PdGeSeS2 in C2/m, T/K = 300 by ML-r2SCAN+rVV10 → lattice thermal conductivity κ_pure of isotopically pure material 13 W/m·K
Si3O3(PO4)2 in P-3c1, T/K = 300 by ML-r2SCAN → lattice thermal conductivity κ_pure of isotopically pure material 8 W/m·K
Ba3PtS5 in Pnma, at 300 K by ML-r2SCAN+rVV10 → lattice thermal conductivity κ_pure of isotopically pure material 1.0 W/m·K
Bi3Be2SbO9 in P2_1/c by ML-r2SCAN → κL (avg., isotopically pure, 300 K, r2SCAN-BTE) 1.8 W/m·K
WPbO4 in P-1 by ML-r2SCAN → κL (avg., isotopically pure, 300 K, r2SCAN-BTE) 1.2 W/m·K
FrK7I7ClO24 in Pmn2_1, T/K = 300 by ML-r2SCAN → lattice thermal conductivity κ_pure of isotopically pure material 0.6 W/m·K
ordered CuTe0.5S1.5 in Cc by ML-r2SCAN → κL (avg., isotopically pure, 300 K, r2SCAN-BTE) 1.3 W/m·K
Mg2Ge in Fm-3m, temperature: 300 by ML-r2SCAN → κL (avg., isotopically pure, 300 K, r2SCAN-BTE) 11 W/m·K
Al7In8GaS24 in P1, at 300 K by ML-r2SCAN+rVV10 → lattice thermal conductivity κ_pure of isotopically pure material 3.2 W/m·K
ReSeS in C2/c, at 300 K by ML-r2SCAN → lattice thermal conductivity κ_pure of isotopically pure material 34 W/m·K
HfGe7O16 in Cmmm by ML-r2SCAN → κL (avg., isotopically pure, 300 K, r2SCAN-BTE) 23 W/m·K
Y9Sc3In4N16 in R3 by ML-r2SCAN → κL (avg., isotopically pure, 300 K, r2SCAN-BTE) 5 W/m·K
NaLiMg2Ga2H12 in P1 by ML-r2SCAN+rVV10 → κL (avg., isotopically pure, 300 K, r2SCAN-BTE) 2.5 W/m·K
NaLiSr2Br6 in R3 by ML-r2SCAN+rVV10 → κL (avg., isotopically pure, 300 K, r2SCAN-BTE) 0.6 W/m·K
MgZnNiF6 in P-31c, T/K = 300 by ML-r2SCAN+U → lattice thermal conductivity κ_pure of isotopically pure material 8 W/m·K
NdTe2PbAu in P3m1, T/K = 300 by ML-r2SCAN → lattice thermal conductivity κ_pure of isotopically pure material 0.7 W/m·K
ZnGeF6 in R-3, at 300 K by ML-r2SCAN+U → lattice thermal conductivity κ_pure of isotopically pure material 6 W/m·K
SrSc2As3H5O10 in P21/m, at 300 K by ML-r2SCAN → lattice thermal conductivity κ_pure of isotopically pure material 1.5 W/m·K
Be4MoN4 in Pmm2 by ML-r2SCAN → κL (avg., isotopically pure, 300 K, r2SCAN-BTE) 41 W/m·K
Dy3PdInS7 in P63, at 300 K by ML-r2SCAN → lattice thermal conductivity κ_pure of isotopically pure material 1.1 W/m·K
ScSe5 in P-1 by ML-r2SCAN+rVV10 → κL (avg., isotopically pure, 300 K, r2SCAN-BTE) 1.3 W/m·K
CsSe3S3 in P-1, T/K = 300 by ML-r2SCAN+rVV10 → lattice thermal conductivity κ_pure of isotopically pure material 0.5 W/m·K
Ga32PdPt7C32 in P6_3mc by ML-r2SCAN → κL (avg., isotopically pure, 300 K, r2SCAN-BTE) 15 W/m·K
Fe3Ir2TeS12 in P2_1/m by ML-r2SCAN → κL (avg., isotopically pure, 300 K, r2SCAN-BTE) 7 W/m·K